Approximate values from a learned model for possibly hypothetical materials (not simulated directly).

[ML-HSE06 + spin-orbit coupling] Hg0.0625Zn0.0625Mg0.875Te/Hg0.625Cd0.375Te on CdTe(001) (remark: this method failed a lab check): Ec(second layer) - Ec(first layer) = -1.49 eV
[ML-HSE06 + spin-orbit coupling] Al0.4375Ga0.5625N/MgO on GaN(10−10) (remark: this method failed a lab check): Ec(second layer) - Ec(first layer) = 0.48 eV
[ML-HSE06 + spin-orbit coupling] MgS1−xTex (x = 0.875)/CdTe interface (substrate: CdTe(001)) (remark: this method failed a lab check): Ec(second layer) - Ec(first layer) = -0.87 eV
[ML-HSE06 + spin-orbit coupling] InxAl1−xSb (x = 0.8125)/InSb interface (substrate: CdTe(001)) (remark: this method failed a lab check): Ec(second layer) - Ec(first layer) = -0.20 eV
[ML-HSE06 + spin-orbit coupling] Zn0.5625Cd0.4375S0.75Te0.25/ZnSe interface (substrate: Ge(110)) (remark: this method failed a lab check): Ec(second layer) - Ec(first layer) = 0.30 eV
[ML-HSE06 + spin-orbit coupling] In0.25Ga0.75As0.6875Sb0.3125/In0.75Al0.25As0.1875P0.8125 interface (substrate: GaSb(001)) (remark: this method failed a lab check): Ec(second layer) - Ec(first layer) = 0.44 eV
[ML-HSE06 + spin-orbit coupling] In0.375Al0.1875Ga0.4375As0.5625Sb0.4375/In0.25Al0.5625Ga0.1875As interface (substrate: GaAs(001)) (remark: this method failed a lab check): Ec(second layer) - Ec(first layer) = 0.23 eV
[ML-HSE06 + spin-orbit coupling] In0.125Ga0.875As0.1875P0.8125/GaP interface (substrate: GaAs(001)) (remark: this method failed a lab check): Ec(second layer) - Ec(first layer) = -0.19 eV
[ML-HSE06 + spin-orbit coupling] In0.625Ga0.375As/AlAs on InP(001) (remark: this method failed a lab check): Ec(second layer) - Ec(first layer) = 0.69 eV
[ML-HSE06 + spin-orbit coupling] InxGa1−xSb (x = 0.25)/In0.8125Al0.1875As0.8125Sb0.1875 interface (substrate: In0.25Ga0.75Sb(001)) (remark: this method failed a lab check): Ec(second layer) - Ec(first layer) = -0.47 eV
[ML-HSE06 + spin-orbit coupling] GaSb/In0.1875Al0.8125As0.1875Sb0.8125 interface (substrate: GaAs0.4375Sb0.5625(001)) (remark: this method failed a lab check): Ec(second layer) - Ec(first layer) = -0.02 eV
[ML-HSE06 + spin-orbit coupling] GaAs1−xPx (x = 0.5625)/AlAs1−xPx (x = 0.25) interface (substrate: In0.625Al0.375P(110)) (remark: this method failed a lab check): Ec(second layer) - Ec(first layer) = 0.04 eV
[ML-HSE06 + spin-orbit coupling] GaAs1−xSbx (x = 0.8125)/AlxGa1−xAs (x = 0.5625) interface (substrate: GaAs(001)) (remark: this method failed a lab check): Ec(second layer) - Ec(first layer) = 0.14 eV
[ML-HSE06 + spin-orbit coupling] Zn0.0625Cd0.9375Te/Zn0.1875Cd0.8125Te on MgS0.0625Te0.9375(001) (remark: this method failed a lab check): Ec(second layer) - Ec(first layer) = 0.05 eV
[ML-HSE06 + spin-orbit coupling] GaAs1−xPx (x = 0.1875)/InxAl1−xP (x = 0.375) interface (substrate: GaSb(001)) (remark: this method failed a lab check): Ec(second layer) - Ec(first layer) = 0.42 eV
[ML-HSE06 + spin-orbit coupling] AlP/In0.0625Al0.8125Ga0.125As interface (substrate: GaAs0.4375P0.5625(001)) (remark: this method failed a lab check): Ec(second layer) - Ec(first layer) = 0.33 eV
[ML-HSE06 + spin-orbit coupling] GaP/Al0.625Ga0.375As0.75Sb0.25 interface (substrate: GaAs0.4375P0.5625(001)) (remark: this method failed a lab check): Ec(second layer) - Ec(first layer) = -0.17 eV
[ML-HSE06 + spin-orbit coupling] InAs/In0.4375Al0.5Ga0.0625As interface (substrate: InAs(001)) (remark: this method failed a lab check): Ec(second layer) - Ec(first layer) = 0.61 eV
[ML-HSE06 + spin-orbit coupling] AlSb/GaAs0.6875P0.3125 on GaAs(001) (remark: this method failed a lab check): Ec(second layer) - Ec(first layer) = 0.20 eV
[ML-HSE06 + spin-orbit coupling] In0.6875Al0.3125As0.875P0.125/Al0.0625Ga0.9375Sb on MgS0.3125Te0.6875(001) (remark: this method failed a lab check): Ec(second layer) - Ec(first layer) = 0.51 eV
[ML-HSE06 + spin-orbit coupling] Al0.1875Ga0.8125Sb/Al0.875Ga0.125As0.1875Sb0.8125 on InAs(110) (remark: this method failed a lab check): Ec(second layer) - Ec(first layer) = 0.21 eV
[ML-HSE06 + spin-orbit coupling] AlAs/In0.3125Al0.6875As0.9375Sb0.0625 interface (substrate: InP(110)) (remark: this method failed a lab check): Ec(second layer) - Ec(first layer) = -0.03 eV
[ML-HSE06 + spin-orbit coupling] In0.25Ga0.75P/Al0.0625Ga0.9375As on AlAs0.25P0.75(001) (remark: this method failed a lab check): Ec(second layer) - Ec(first layer) = -0.12 eV
[ML-HSE06 + spin-orbit coupling] Al0.375Ga0.625As0.6875P0.3125/In0.125Ga0.875As0.6875Sb0.3125 interface (substrate: GaAs(001)) (remark: this method failed a lab check): Ec(second layer) - Ec(first layer) = -0.31 eV
[ML-HSE06 + spin-orbit coupling] Si1−xGex (x = 0.75)/Si1−xGex (x = 0.4375) interface (substrate: Si(001)) (remark: this method failed a lab check): Ec(second layer) - Ec(first layer) = -0.12 eV
[ML-HSE06 + spin-orbit coupling] MgSe0.1875Te0.8125/Hg0.3125Mg0.6875S0.0625Se0.125Te0.8125 on MgSe0.1875Te0.8125(110) (remark: this method failed a lab check): Ec(second layer) - Ec(first layer) = -0.86 eV
[ML-HSE06 + spin-orbit coupling] Si1−xSnx (x = 0.125)/GaAs interface (substrate: Si0.5625Ge0.4375(110)) (remark: this method failed a lab check): Ec(second layer) - Ec(first layer) = 0.44 eV
[ML-HSE06 + spin-orbit coupling] GaAs1−xSbx (x = 0.5)/InxGa1−xP (x = 0.6875) interface (substrate: InP(110)) (remark: this method failed a lab check): Ec(second layer) - Ec(first layer) = -0.20 eV
[ML-HSE06 + spin-orbit coupling] Si1−xGex (x = 0.90625)/Si1−xSnx (x = 0.09375) interface (substrate: Si(001)) (remark: this method failed a lab check): Ec(second layer) - Ec(first layer) = -0.38 eV
[ML-HSE06 + spin-orbit coupling] AlxGa1−xSb (x = 0.0625)/InSb interface (substrate: Al0.375Ga0.625Sb(001)) (remark: this method failed a lab check): Ec(second layer) - Ec(first layer) = -0.15 eV
[ML-HSE06 + spin-orbit coupling] InxGa1−xN (x = 0.1875)/AlxGa1−xN (x = 0.5) interface (substrate: GaN(0001)) (remark: this method failed a lab check): Ec(second layer) - Ec(first layer) = 1.12 eV
[ML-HSE06 + spin-orbit coupling] In0.4375Ga0.5625As/AlAs0.875P0.125 on GaAs(001) (remark: this method failed a lab check): Ec(second layer) - Ec(first layer) = 0.40 eV